orthorhombic Nd-Sn-In compound Nd2Sn2In3 in Cmcm; ML-DFT-r2SCAN; formation enthalpy: -0.56 eV atom⁻¹
monoclinic GeSbTeS in Cc, (100) face; ML-DFT-r2SCAN; surface energy γ: 0.13 J/m2
stack with a mixed oxide of aluminum (75%) and cesium (25%) between amorphous SiO2 and amorphous HfO2; ML-DFT-r2SCAN (remark: a learned potential made the glass; this method failed a lab check; the HfO2 is largely crystalline); threshold voltage shift: -0.529 V
tungsten mononitride (0001) [P-6m2] on a barium hexafluorogermanate (11-20) [R-3m] substrate; ML-r²SCAN+rVV10 (remark: this method failed a lab check); work of interfacial separation: 0.72 J/m2
amorphous Zr-Zn (29 at.% Zn, balance Zr); ML-DFT-r2SCAN (remark: a learned potential made the glass); density (d): 6.75 g/cm³
amorphous Sb-S (31 at.% S, balance Sb); ML-DFT-HSE06 (remark: a learned potential made the glass); estimated band gap (tail states excluded): 1.40 eV
tetragonal francium cesium thallium fluoride FrCs2TlF6 in I4/mmm; ML-DFT-r2SCAN; hole mass: 2.64 mₑ
Sr3Ca3Al4Se12 in R3; ML-PBE0; ε_∞: 4.86
amorphous Si27.6Y5.3B2.5O60.1N4.5; ML-r²SCAN+rVV10 (remark: a learned potential made the glass); elastic modulus (E): 75 GPa
hexagonal Ga-Ni-Mg compound GaNi3Mg2 in P6/mmm, (11-21) face; an ML model of the study of adsorption in HSE06+D4 (starting from r²SCAN's structures); HSE06-D4 E_ad of N: -0.60 eV
LiScTiO4 in P4122; ML-DFT-r2SCAN; formation enthalpy: -3.30 eV atom⁻¹
amorphous Te-Se-Ga-As (12 at.% Se, 9 at.% Ga and 4 at.% As, balance Te); ML-r²SCAN+D3 (remark: a learned potential made the glass); estimated band gap (tail states excluded): 0.92 eV
tetragonal LiBa2C3H in P4/mbm; ML-DFT-r2SCAN; effective mass of electrons: 0.86 mₑ
MgPd(111) [Pm-3m] on a nickel(110) [Fm-3m] substrate, fit 2; ML-r²SCAN+rVV10 (remark: this method failed a lab check); work of interfacial separation: 3.46 J/m2
tin in silver at 650 K; ML-DFT-r2SCAN; grain-boundary segregation free energy ΔG_seg: -0.14 eV
tetragonal ordered Sr0.6Ca0.4O in P4/nmm, S incorporated on the O sublattice, at the chemical potential limit most favorable to the defect; ML-r²SCAN with HSE06 band edges (remark: further charges may be stable); formation energy with the Fermi level at midgap: 1.69 eV
hexagonal thallium tantalum sulfide Tl3TaS2 in P-6m2; ML-r²SCAN+rVV10; estimated band gap E_g: 0.00 eV
VB on InAlAs2(110); ML-r²SCAN with HSE06 band edges (remark: this method failed a lab check); electron injection barrier: 0.42 eV
orthorhombic NaAl3CN2 in Amm2; ML-DFT-r2SCAN; B_0: 141 GPa
trigonal aluminum gadolinium oxide Al5GdO9 in P321; ML-DFT-r2SCAN; rigidity modulus: 117 GPa
tetragonal cesium aluminum telluride CsAlTe2 in I4/mcm; ML-r²SCAN+rVV10; rigidity modulus: 12.4 GPa
cubic radium gold arsenide Ra2AuAs in Fm-3m; ML-r²SCAN+rVV10; rigidity modulus: 22.0 GPa
monoclinic aluminium tantalate in P2/c; ML-DFT-r2SCAN; isotopically pure average lattice thermal conductivity at 300 K (r2SCAN, BTE): 11.6 W/m-K
tetragonal La-Mg-Zn compound LaMg4Zn2 in P42/mnm, (001) face; ML-DFT-r2SCAN; surface energy γ: 0.95 J/m2